CoSBr in C2/m, No. 12 by ML-HSE06 => predicted band gap 1.87 eV
Nb$_4$Cu$_3$Ni$_4$Ir$_4$Rh$_2$ in P1, No. 1 by ML-r2SCAN => predicted band gap 0.00 eV
Cu2HgSiO3Se in Cm, (20-1) surface by ML-RPBE => RPBE-calculated hydrogen adsorption energy ΔE_H* -0.06 eV
Ba$_{0.5}$Sr$_{0.5}$TiO$_3$/LaGa$_{0.25}$Sc$_{0.75}$O$_3$ heterojunction, coherently strained to (001)-oriented Sr$_{0.5}$Pb$_{0.5}$SnO$_3$ by an ML model of a dielectric-dependent hybrid+SOC (remark: this method failed a lab check) => valence band discontinuity ΔE$_v$ (positive if higher in the first layer) 0.41 eV
Zn$_{0.25}$Cd$_{0.75}$S$_{0.3125}$Te$_{0.6875}$/InAs heterojunction, coherently strained to (110)-oriented CdSe$_{0.6875}$Te$_{0.3125}$ by ML-HSE06+SOC (remark: this method failed a lab check) => conduction band discontinuity ΔE$_c$ (positive if higher in the second layer) -0.84 eV
KSrLuWO$_6$ in F-43m, No. 216, (100)-oriented surface by ML-r2SCAN => ionization potential (IP) 4.45 eV
V$_3$Ta/a-HfSiO$_4$ by ML-r2SCAN (remark: a learned potential made the glass; this method failed a lab check) => gate electrode EWF 4.11 eV
Pd (palladium), dilute Ir impurity by ML-r2SCAN => solution energy relative to the elemental solute 0.46 eV
Li$_2$Y$_6$N$_7$ in R-3m, No. 166 by ML-r2SCAN => rigidity modulus 96 GPa
a-SiLuTaO$_x$ (Si:Lu:Ta = 63:32:5) by ML-r2SCAN+rVV10 (remark: a learned potential made the glass) => modulus of elasticity 78 GPa
NaF in P63/mmc by ML-r2SCAN (remark: without LO-TO splitting) => ω$_{max}$(Γ) 342 cm-1
single-layer ZrNCl on a HfSiS electrode by ML-r2SCAN+rVV10 with HSE06 band edges (remark: this method failed a lab check) => electron barrier height 0.30 eV
Ni3Ta on amorphous ZrO2 with 7 O/nm² between them by ML-r2SCAN (remark: a learned potential made the glass; this method failed a lab check) => gate electrode EWF 4.48 eV
La$_6$Hf$_2$Ag$_2$SnMo in Imm2, No. 44 by ML-r2SCAN => predicted band gap 0.00 eV
CaBa2RuC4 in C2/m by ML-r2SCAN => free-carrier plasma frequency 1.58 eV
Fr2Ba12HgP3Cl19 in P21 by ML-HSE06 => predicted band gap 2.28 eV
Fm-3m LaBi(100) on P63/m Si3N4(10-10) by ML-r2SCAN+rVV10 with HSE06 band edges (remark: this method failed a lab check) => electron barrier height 3.54 eV
SnNbO$_3$F in Pna2$_1$, No. 33, missing fluorine atom ($\mathrm{v_{F}}$), at the chemical potential limit most favorable to the defect by ML-r2SCAN with HSE06 band edges (remark: further charges may be stable) => defect formation energy with E$_F$ halfway between the VBM and CBM 0.41 eV
GdSi/AlN(000-1) Schottky junction by ML-r2SCAN => interfacial energy 1.76 J/m^2
single-layer Bi$_2$Se$_3$ on a Mg(10-10) electrode by ML-r2SCAN+rVV10 => unrelaxed W$_{sep}$ 1.86 J/m^2
AcOF (actinium oxyfluoride) in P4/nmm, No. 129 by ML-r2SCAN+rVV10 => formation energy per atom -3.92 eV atom⁻¹
Sc8Hf6O23 in P1 by ML-r2SCAN => formation energy per atom -3.77 eV atom⁻¹
CdCuO$_4$ in P2/c, No. 13, neutral missing oxygen atom ($\mathrm{v_{O}}$), O-rich limit by ML-r2SCAN => defect formation enthalpy ΔH$_f$ 0.41 eV
amorphous Zn86W9Ga5 oxide by ML-r2SCAN+rVV10 (remark: a learned potential made the glass) => formation energy -1.69 eV atom⁻¹
film of Fe$_3$C(010) (Pnma) on HfZrO$_4$(10-2) (P2$_1$) [ferroelectric hafnia (210)] by ML-r2SCAN+rVV10 with HSE06 band edges (remark: this method failed a lab check) => electron barrier height 1.81 eV
RbTlO$_2$ in R-3m, No. 166 by ML-r2SCAN => conduction-band effective mass 0.29 m_e
ScTiC$_2$ in R-3m, No. 166 by ML-r2SCAN+rVV10 => predicted band gap 0.00 eV
TiCu2Al on β-Ga2O3(-201) by ML-r2SCAN with HSE06 band edges (remark: this method failed a lab check) => electron barrier height -0.22 eV
Fr$_2$GaBTe$_4$ in I-4, No. 82 by ML-r2SCAN => direction-averaged phonon thermal conductivity of the isotopically pure crystal at 300 K from the Boltzmann transport equation with r2SCAN 0.42 W m-1 K-1
W–Ta–Si–P metallic glass (54 at.% W, 26 at.% Ta, 11 at.% Si and 9 at.% P) by ML-r2SCAN (remark: a learned potential made the glass) => formation energy 0.05 eV atom⁻¹
a-Al-Si-Ca-O-N (cation ratio Al:Si:Ca = 50:42:8, N/(N+O) = 0.07) by ML-r2SCAN+rVV10 (remark: a learned potential made the glass) => mass per unit volume 2.76 g/cm3
ordered AgGaTe$_{1.5}$S$_{0.5}$ in C2, No. 5 by ML-r2SCAN+rVV10 => direction-averaged phonon thermal conductivity of the isotopically pure crystal at 300 K from the Boltzmann transport equation with r2SCAN 0.83 W m-1 K-1